Neural-network predictions for real and hypothetical materials (not calculations).

[ML-r²SCAN] Ca2SiSe4(110) (Ama2, orthorhombic): valence band maximum below the vacuum level = 6.21 eV
[ML-r²SCAN] In2V5Ge (I4/mmm): estimated Eg = 0.00 eV